Surrogate-model predictions

According to ML-predicted HSE06 hybrid DFT, the Ba-N pair (Ba_Zr–N_O) in monoclinic zirconium dioxide has a binding energy for Fermi energy at mid-gap (positive if bound) of -0.19 eV.
According to ML-HSE06 hybrid DFT, Mo on Si's site next to Mo on Si's site in HfSiO4 (I41/amd) has a binding energy for Mo_Si⁺¹ + Mo_Si⁺² -> (Mo_Si–Mo_Si)⁺³ (positive if bound) of -0.52 eV.
According to ML-estimated HSE06 hybrid DFT, the Zn-Cl pair (Zn_Ge–Clᵢ) in diamond-cubic germanium has a binding energy for Fermi energy at the valence band edge (positive if bound) of 1.03 eV.
According to ML-HSE06 hybrid DFT, Sn on Si's site next to Ta on Ge's site in zinc-blende SiGe (F-43m) (an ordered alloy) has a binding energy for Fermi energy at mid-gap (positive if bound) of 0.19 eV.
According to ML-estimated HSE06 hybrid DFT, B on Y's site next to interstitial Cu in cubic Y2O3 (Ia-3) has a binding energy for B_Y⁰ + Cuᵢ⁺² -> (B_Y–Cuᵢ)⁺² (positive if bound) of 1.3 eV.
According to estimated r2SCAN meta-GGA, diffusion of Ga-site La via Ga vacancies in gallium phosphide (GaP) (F-43m) (zinc-blende, 3- charge state) has a migration barrier of 2.46 eV.
According to estimated HSE06 hybrid DFT, the C-Ti pair (C_Se–Ti_W) in 2H-tungsten diselenide has a binding energy for C_Se⁰ + Ti_W⁻¹ -> (C_Se–Ti_W)⁻¹ (positive if bound) of 0.19 eV.
According to ML-estimated HSE06 hybrid DFT, Ca on Cd's site next to Ge on Cd's site in zinc-blende CdTe (F-43m) has a binding energy for Ca_Cd⁰ + Ge_Cd⁺² -> (Ca_Cd–Ge_Cd)⁺² (positive if bound) of 0.13 eV.
At the surrogate HSE06 hybrid DFT level, the Be-Mg pair (Be_Ge–Mg_Ge) in α-quartz germania shows a binding energy for neutral defects (positive if bound) of 2.06 eV.
At the ML-predicted HSE06 hybrid DFT level, the N-Se pair (N_C–Se_Si) in 4H-silicon carbide (P6₃mc) (remark: shallow levels aren't counted) shows a (+2/+1) charge transition level above the VBM of 0.91 eV.
According to estimated HSE06 hybrid DFT, As on O's site next to Y on Al's site in α-Al2O3 (R-3c) (remark: shallow levels aren't counted) has a (+4/+3) charge transition level above the VBM of 0.76 eV.
According to ML-estimated HSE06 hybrid DFT, the B-F pair (B_C–Fᵢ) in carbon (C) (Fd-3m) has a binding energy for B_C⁻¹ + Fᵢ⁻¹ + h⁺ -> (B_C–Fᵢ)⁻¹ (positive if bound) of 0.28 eV.
At the estimated r2SCAN meta-GGA level, Ag migration by the interstitial mechanism in Si2N2O (Cmc21) (orthorhombic, charge +2) shows a migration barrier of 0.71 eV.
At the ML-estimated HSE06 hybrid DFT level, a nitrogen divacancy (V_N–V_N) in wurtzite aluminum nitride (P6₃mc) shows a binding energy for V_N⁺¹ + V_N⁺¹ -> (V_N–V_N)⁺² (positive if bound) of -0.35 eV.
At the ML-predicted HSE06 hybrid DFT level, interstitial Cr next to interstitial O in diamond cubic Si (Fd-3m) (remark: shallow levels aren't counted) shows a (+1/0) charge transition level above the VBM of 1.13 eV.
According to estimated HSE06 hybrid DFT, a vacancy of Si next to interstitial F in alpha-quartz SiO2 (P3221) has a binding energy for neutral defects (positive if bound) of 2.23 eV.
According to estimated HSE06 hybrid DFT, Mg on B's site next to Zr on B's site in h-BN (P63/mmc) has a binding energy for Fermi energy at the conduction band edge (positive if bound) of 0.24 eV.
According to ML-HSE06 hybrid DFT, the Cd-La pair (Cd_Zr–La_Zr) in ordered Hf₀.₅Zr₀.₅O₂ (Pc) (ordered alloy) has a binding energy for Cd_Zr⁰ + La_Zr⁺¹ -> (Cd_Zr–La_Zr)⁺¹ (positive if bound) of 0.88 eV.
At the ML-predicted HSE06 hybrid DFT level, the Ba-vacancy pair (Ba_La–V_O) in hexagonal lanthana shows a binding energy for neutral defects (positive if bound) of 3.82 eV.
According to ML-predicted HSE06 hybrid DFT, the Ge-S pair (Ge_Sr–S_O) in antiferrodistortive STO has a binding energy for Fermi energy at mid-gap (positive if bound) of 0.83 eV.
At the ML-HSE06 hybrid DFT level, migration of the N interstitial in YAG (Y₃Al₅O₁₂) (Ia-3d) (garnet, 3- charge state) shows a migration barrier of 1.38 eV.
At the ML-predicted HSE06 hybrid DFT level, the Nb-P pair (Nb_Si–P_Si) in beta-silicon nitride shows a binding energy for Nb_Si⁺¹ + P_Si⁺¹ -> (Nb_Si–P_Si)⁺² (positive if bound) of -0.38 eV.
According to estimated HSE06 hybrid DFT, the H-H pair (Hᵢ–Hᵢ) in ZB gallium arsenide has a binding energy for neutral defects (positive if bound) of 2.78 eV.
According to ML-predicted HSE06 hybrid DFT, the Lu-Te pair (Lu_Hf–Te_O) in ferroelectric orthorhombic hafnia has a binding energy for Fermi level at the host's own trapped hole's level (positive if bound) of 1.43 eV.
At the ML-HSE06 hybrid DFT level, the S-Y pair (S_O–Y_Mg) in rock-salt magnesium oxide shows a binding energy for S_O⁰ + Y_Mg⁰ -> (S_O–Y_Mg)⁰ (positive if bound) of 0.17 eV.
According to ML-predicted HSE06 hybrid DFT, the Br-P pair (Br_Te–P_Te) in zinc telluride (ZnTe) (F-43m) has a binding energy for Br_Te⁺¹ + P_Te⁻¹ -> (Br_Te–P_Te)⁰ (positive if bound) of 0.4 eV.
At the estimated HSE06 hybrid DFT level, Ge migration by the interstitial mechanism in In2O3 (Ia-3) (bixbyite, charge +4) shows a migration barrier of 1.48 eV.
At the estimated HSE06 hybrid DFT level, C on Se's site next to N on Se's site in zinc-blende ZnSe (F-43m) shows a binding energy for C_Se⁻¹ + N_Se⁻¹ -> (C_Se–N_Se)⁻² (positive if bound) of -0.22 eV.
According to ML-estimated HSE06 hybrid DFT, Hf on Ga's site next to interstitial Na in wurtzite GaN (P63mc) has a binding energy for Fermi energy at mid-gap (positive if bound) of -0.38 eV.
According to ML-estimated r2SCAN meta-GGA, diffusion of Ni-site Ca via Ni vacancies in nickel (Ni) (Fm-3m) (fcc) has a migration barrier of 1.52 eV.
At the ML-estimated HSE06 hybrid DFT level, N on O's site next to interstitial C in wurtzite ZnO (P63mc) shows a binding energy for N_O⁰ + Cᵢ⁺² -> (N_O–Cᵢ)⁺² (positive if bound) of 1.71 eV.
At the ML-HSE06 hybrid DFT level, the Ca-vacancy pair (Ca_B–V_As) in cubic boron arsenide shows a binding energy for neutral defects (positive if bound) of 3.21 eV.